{"compound": "Zr2NbCo2 intermetallic", "space_group": "Immm", "method": "ML-r²SCAN", "maximum Drude plasma frequency [eV]": 4.38}
{"compound": "AgSr2AlSe4", "space_group": "I-42m", "system": "Al on Sr's site", "method": "ML-r²SCAN+rVV10 with HSE06 band edges", "remark": "further charges may be stable", "E_c − ε(0/+1) [eV]": 0.84}
{"compound": "Mg6TiO8 (magnesium titanium oxide)", "space_group": "Fm-3m", "system": "vanadium incorporated on the Ti sublattice", "method": "ML-HSE06", "remark": "further charges may be stable", "E_c − ε(0/+1) [eV]": 3.01}
{"compound": "BaB2H8", "space_group": "P4_2/m", "method": "ML-r²SCAN", "phonon contribution to the Helmholtz free energy (T = 50 K) [meV/atom]": 196.5}